Surrogate-model predictions

ML-r2SCAN predicts that B atom at an interstitial site in charge state -1 in WSe2 (bulk 2H) has an energy barrier for diffusion (excluding formation) of 1.28 eV.
surrogate HSE06 predicts that the nearest-neighbour pair of the Sb-on-Zr substitution and substitutional Ta on the Hf site in Hf0.5Zr0.5O2 in hafnia's polar orthorhombic form, with Hf and Zr in alternate (001) planes has a neutral complex dissociation energy of 1.37 eV.
ML-estimated r2SCAN gives the +3 state of F(P) diffusing via V(P) in GaP (F-43m) (zinc-blende) an energy barrier for diffusion (excluding formation) of 2.37 eV.
surrogate HSE06 predicts that calcium replacing a beryllium atom paired with a fluorine interstitial in wurtzite BeO (P63mc) has a neutral-state association energy of 1 eV.
estimated HSE06 gives interstitial Cu immediately neighbouring the Na_Al substitutional defect in α-Al2O3 (R-3c) (remark: shallow levels aren't counted) a (+1/0) level measured from the valence band maximum of 1.48 eV.
estimated HSE06 gives arsenic substituting for oxygen next to magnesium replacing a gallium atom in monoclinic Ga2O3 a binding energy at E_F = mid-gap of 0.78 eV.
ML-estimated HSE06 gives As on Zr's site next to interstitial Li in monoclinic ZrO2 a binding energy with the Fermi level at mid-gap of 0.3 eV.
ML-predicted HSE06 gives the Fe_Al-N_i pair in w-AlN a fixed-charge binding energy (q = -2) of 0.29 eV.
surrogate HSE06 gives a sulfur atom occupying an oxygen site next to a Si_Zn substitution in InGaZnO4 (P2/m) (an ordered alloy) (remark: shallow levels aren't counted) a +4/+2 level, VBM-referenced of 0.49 eV.
ML-HSE06 predicts that the Ti_Hf-H_i pair in monoclinic HfO2 (remark: shallow levels aren't counted) has a transition level for +1/0 relative to the VBM of 3.36 eV.
estimated HSE06 gives the B_Si-Cu_i complex in quartz (SiO2) (P3221) (remark: shallow levels aren't counted) a transition level above valence band (+1/0) of 2.74 eV.
surrogate HSE06 predicts that a nearest-neighbor pair of an I atom occupying an O site and Al on the La site in A-La2O3 (remark: shallow levels aren't counted) has a transition level above valence band (+1/-1) of 4.68 eV.
surrogate HSE06 predicts that the Hf_La-Sr_La pair in rhombohedral LaAlO3 has a binding energy of the neutral pair of 4.89 eV.
ML-HSE06 predicts that interstitially diffusing Br carrying total charge +3 in ZrSiO4 (I41/amd) (zircon-type) has a migration barrier of 0.83 eV.
ML-predicted HSE06 predicts that a nearest-neighbor pair of a K interstitial and interstitial Be in diamond (C) (remark: shallow levels aren't counted) has a ε(+1/0) above the valence band maximum of 5.06 eV.
ML-predicted HSE06 gives F replacing a Se atom next to Si substituting for Se in zinc-blende ZnSe (F-43m) (remark: shallow levels aren't counted) a transition level below conduction band (0/-1) of 1.3 eV.
ML-HSE06 predicts that Re migration by the vacancy mechanism in SiC (F-43m) (3C, on C's site, paired with a vacancy of C, charge +1) has a migration enthalpy of 5.54 eV.
surrogate HSE06 predicts that the Nb_Zn-Sr_Zn pair in wurtzite ZnO (remark: shallow levels aren't counted) has a +2/+1 level below the conduction band minimum of 0.49 eV.
ML-HSE06 predicts that the Cd_Ga substitutional defect adjacent to Sr at a site normally held by Ga in wurtzite GaN (P63mc) has a binding energy (positive if they attract) (Cd_Ga(0) + Sr_Ga(+1) → Cd_Ga–Sr_Ga(+1)) of 0.34 eV.
ML-estimated HSE06 gives a complex of a Sr atom occupying a Ga site and a Cr atom at an interstitial site in zinc-blende GaSb a fixed-charge binding energy (q = +1) of 0.67 eV.
surrogate r2SCAN predicts that diffusing W interstitials in the +4 charge state in GeO2 (P3121) (α-quartz) has a kinetic barrier to long-range diffusion of 1.61 eV.
surrogate HSE06 predicts that a single Y atom replacing Ti and the Hf_Ti substitutional defect on neighbouring sites in anatase TiO2 (I41/amd) (remark: shallow levels aren't counted) has a transition level for +1/0 relative to the VBM of 0.9 eV.
ML-predicted HSE06 gives an extra C atom between lattice sites immediately neighbouring Ti at a site normally held by B in h-BN (P63/mmc) a binding energy for E_F pinned at mid-gap of 1.8 eV.
surrogate HSE06 gives Ag on Si's site next to Cl on Si's site in diamond cubic Si a reaction energy gain for Ag_Si(0) + Cl_Si(+2) → Ag_Si–Cl_Si(+2) of 2.3 eV.
ML-HSE06 predicts that one In atom in place of a host Mo atom next to N on the S sublattice in bulk 2H-MoS2 has a binding energy of the -1 complex of 0.26 eV.
surrogate HSE06 predicts that the B_Mg-Cl_O complex in MgO (Fm-3m) has a binding energy (positive if they attract) (B_Mg(+1) + Cl_O(+1) → B_Mg–Cl_O(+2)) of 0.65 eV.
ML-HSE06 gives In on the Si sublattice directly beside the Si monovacancy in SiGe, ordered as zinc blende (the real alloy is random) a binding energy associated with In_Si(-1) + v_Si(+1) + h⁺ → In_Si–v_Si(+1) of 0.66 eV.
ML-HSE06 predicts that Hf on Sn's site next to Li on Sn's site in litharge-type SnO has a charge-neutral pair binding energy of 0.04 eV.
ML-predicted r2SCAN gives migration of interstitial I in Si3N4 (P63/m) (β-phase, charge -1) a long-range migration barrier of 0.13 eV.
surrogate HSE06 gives the C-on-O substitution paired with the Sc interstitial at nearest-neighbour distance in bixbyite Sc2O3 (remark: shallow levels aren't counted) a +7/+5 level, VBM-referenced of 1.95 eV.
ML-estimated r2SCAN meta-GGA gives vanadium interstitial migration in garnet Y₃Al₅O₁₂ (2+ charge state) a migration barrier of 1.13 eV.
ML-HSE06 predicts that the nearest-neighbour configuration of one Hf atom in place of a host Ti atom and Na at a site normally held by Sr in tetragonal SrTiO3 (I4/mcm) has a complex binding energy with E_F at mid-gap of -0.14 eV.